Estimates from a network trained on simulations (not simulated directly)

- a-Ti$_{0.6}$Ge$_{0.4}$O$_{2}$/Si interface: ML-r²SCAN with hybrid band edges (remark: a learned potential made the glass; this method failed a lab check) ΔE$_{c}$ (Ti$_{0.6}$Ge$_{0.4}$O$_{2}$ minus Si) 0.63 eV
- bilayer TaNi2Te2: ML-r²SCAN+rVV10 (remark: this method failed a lab check) work of adhesion (W$_{ad}$) 0.371 J/m2
- In$_{0.6875}$Ga$_{0.3125}$As–In$_{0.5625}$Al$_{0.1875}$Ga$_{0.25}$As heterointerface grown on GaAs(001): ML-HSE06 with spin–orbit coupling (remark: this method failed a lab check) band offset VBM(In$_{0.6875}$Ga$_{0.3125}$As) − VBM(In$_{0.5625}$Al$_{0.1875}$Ga$_{0.25}$As) 0.15 eV
- CsMg$_{5}$Cl$_{11}$ in bilayer form: ML-r²SCAN+rVV10 (remark: this method failed a lab check) work of adhesion (W$_{ad}$) 0.226 J/m2
- YPaO4 (I41/amd), V on Y's site: ML-DD-RSH-CAM (remark: further charges may be stable) (-/0) charge transition level above the VBM 3.75 eV
- BeHg$_{2}$Te$_{3}$ (Imm2, #44), temperature: 300: ML-r²SCAN isotope-pure κ$_{ph}$ at T = 300 K, averaged over directions (BTE, r2SCAN) 0.98 W m-1 K-1
- NdNiSi3 (Cmmm), (131) surface: ML-r²SCAN work function Φ 3.79 eV
- SrTa$_{2}$O$_{6}$ (C222$_{1}$, #20), H interstitial (H$_\text{i}$): an ML model of the study of a defect (r²SCAN, against HSE06's band edges) (remark: further charges may be stable) defect formation enthalpy at mid-gap E$_{F}$ under the growth conditions most favourable to the defect -0.20 eV
- Yb3NbGe9 (P-1): ML-r²SCAN electrical resistivity at 300 K 79 micro-ohm cm
- Cs4Ti2MnSnSe8 (P-1), neutral Se vacancy, Se-rich: ML-r²SCAN+rVV10 energy of formation 3.16 eV
- Nd$_{2}$Be$_{2}$SiO$_{7}$ (P$\bar{4}$2$_{1}$m, #113): ML-HSE high-frequency dielectric constant ε$_{∞}$ 3.35
- non-crystalline Nb-doped Ta2O5 (22 cation % Nb): ML-r²SCAN with HSE06's shift (remark: a learned potential made the glass; this method failed a lab check) estimated E$_{Tauc}$ 4.43 eV
- a-Ti–Co (57 at.% Ti and 43 at.% Co): ML-r²SCAN (remark: a learned potential made the glass) gravimetric density 6.30 g/cm3
- RbAcSiTe$_{4}$ (P2$_{1}$/m, #11): ML-r²SCAN+rVV10 shear modulus μ 9.4 GPa
- NiTe$_{2}$–1L-phosphorene interface: ML-r²SCAN+rVV10 with HSE06 band edges (remark: this method failed a lab check) Schottky barrier height for electrons 0.72 eV
- Ga$_{2}$TcCl$_{6}$ (Fm$\bar{3}$m, #225), (100)-oriented surface: ML-r²SCAN+D4 surface formation energy 0.10 J/m2
- bilayer CaIn2S4 (group 186): ML-r²SCAN+rVV10 (remark: this method failed a lab check) work of adhesion (W$_{ad}$) 0.327 J/m2
- Y2AlGe3 (Fmmm), (113) surface: ML-r²SCAN+rVV10 surface formation energy 0.82 J/m2
- C$_{8}$K$_{11}$BrO$_{3}$S$_{2}$ (P$\bar{1}$, #2): ML-r²SCAN+rVV10 estimated E$_{g}$ 2.53 eV
- Ba$_{3}$TeO$_{6}$ (R$\bar{3}$, #148), N dopant on an O site (N$_\text{O}$): ML-r²SCAN with HSE06 band edges (remark: further charges may be stable) (-/0) charge transition level above the VBM 2.31 eV
- tetragonal BaWO$_{4}$ (112) with a hexagonal Ho (10$\bar{1}$0) overlayer, coincidence cell 4: ML-r²SCAN+rVV10 (remark: this method failed a lab check) ideal work of separation (W$_{sep}$) 1.62 J/m2
- Ga$_{27}$As$_{26}$N (P1, #1), Si dopant on a Ga site (Si$_\text{Ga}$), growth conditions giving the lowest defect formation energy: ML-r²SCAN with HSE06 band edges (remark: further charges may be stable) formation energy ΔE$_{f}$ with the Fermi level at the center of the bandgap 0.48 eV
- Fe15O16 (P-1): ML-r²SCAN+U and HSE06 high-frequency dielectric constant ε$_{∞}$ 5.55
- FeBO$_{3}$ (R$\bar{3}$c, #167), (11$\bar{2}$0)-oriented surface: an ML model of the study of adsorption in HSE06 (starting from r²SCAN's structures) adsorption energy E$_{ads}$ of CO calculated with the HSE06 hybrid functional -0.31 eV